# Learned estimates of DFT results for materials that may not exist (not simulated directly)

- triclinic Sr4SiZr3O12 [P-1, triclinic]: ML-r²SCAN R (below E_g) 0.114
- Ga5As3Se3 [Pnnm]: ML-HSE06 R (below E_g) 0.237
- monoclinic Tl3CeY2S6 [C2/m, monoclinic]: ML-r2SCAN and r2SCAN+rVV10 R (below E_g) 0.191
- hexagonal RbMgBr3 [P6_3/mmc, hexagonal]: ML-r2SCAN and r2SCAN+rVV10 R (below E_g) 0.070
- orthorhombic V2Cu3O8 [Pmma, orthorhombic]: ML-HSE06 R (below E_g) 0.127
- monoclinic SrRuO4 [P2_1/c, monoclinic]: ML-HSE06 R (below E_g) 0.098
- Ba2VN3 [C2/c]: ML-HSE06 R (below E_g) 0.176
- monoclinic Na2Pr4O2Cl9 [Cc, monoclinic]: ML-HSE06 R (below E_g) 0.097
- triclinic Cd3InGa2As3S3 [P-1, triclinic]: ML-HSE06 R (below E_g) 0.223
- monoclinic CaZrSn2O7 [C2, monoclinic]: ML-r²SCAN R (below E_g) 0.099
- monoclinic MgAl2Cl8 [C2/c, monoclinic]: ML-HSE06 R (below E_g) 0.0528
- rhombohedral Ni6Mo2As2O17 [R32, rhombohedral]: ML-r2SCAN+U and HSE06 R (below E_g) 0.110
- Cs3Lu2Cl9 [R-3c]: ML-HSE06 R (below E_g) 0.0624
- monoclinic CdB2S4 [Cc, monoclinic]: ML-r²SCAN R (below E_g) 0.170
- tetragonal ZnGa3As2S2 [P-4m2, tetragonal]: ML-r2SCAN and r2SCAN+rVV10 R (below E_g) 0.247
- rhombohedral Cs2Ti2SiTe3S3 [R-3, rhombohedral]: ML-r2SCAN+rVV10 and PBEsol+U R (below E_g) 0.233